Approximate values: calculated results with some random noise added.

Using approximate HSE06 with spin–orbit coupling, we find that the barrier height for electrons going from In0.5Ga0.5As0.875Sb0.125 to In0.625Al0.125Ga0.25As for the junction between In0.5Ga0.5As0.875Sb0.125 and In0.625Al0.125Ga0.25As, pseudomorphic on AlP0.3125Sb0.6875(001) is about 0.02 eV.
The association energy (positive means attraction) for neutral pair from neutral constituents that approximate DFT-HSE06 assigns to substitutional Cd on the In site next to substitutional N on the P site in ZB indium phosphide is 0.12 eV.
If you need the migration energy (Em) parallel to [0 0 1] for interstitial H diffusion in hcp ruthenium (P63/mmc), approximate DFT-r2SCAN gives about 0.6 eV.
Applied to C on O's site next to a vacancy of O in bixbyite In2O3 (Ia-3), approximate DFT-HSE06 gives the metastable E(2+/+) - E_VBM as about 2.2 eV.
The short answer is that the approximate r2SCAN+rVV10 with HSE06 band edges barrier height for electrons going from GdGaO3 to Cu3NbS4 for a cubic Cu3NbS4(110)/orthorhombic perovskite GdGaO3(001) junction (remark: 4f levels left out) is -1.30 eV.
Within approximate DFT-r2SCAN, the segregation energy from bulk In0.5Al0.5As for interfacial B occupying Al or In lattice sites in the In0.5Al0.5As/InP(001) heterostructure (0.72·10¹⁴ at./cm²) comes to -0.33 eV.
[approximate DFT-r2SCAN] The grain boundary segregation free energy for C solute in W at 700 K is about -2.88 eV.
The entry for 1L-InSe/1L-PtSSe (remark: this method failed a lab check: barrier for holes) records the approximate r2SCAN+rVV10 with HSE06 band edges barrier height for holes going from PtSSe to InSe as 0.36 eV.
Question: For substitutional C on the O site next to substitutional N on the O site in ordered Hf0.5Zr0.5O2 (Pc, ordered arrangement of the alloy atoms) (remark: a level of C_O–N_O may be missing), what is the lowest energy found at a separation of 3.84 Å relative to the nearest-neighbor pair (charge state -3) in approximate DFT-r2SCAN? Answer: 0.04 eV.
